Estimated by a model fitted to DFT

orthorhombic Rb2Se3 (110) covered by trigonal CaCd2As2 (10-11)
functional: ML-r2SCAN+rVV10
work of separation per unit area: 0.39 J/m²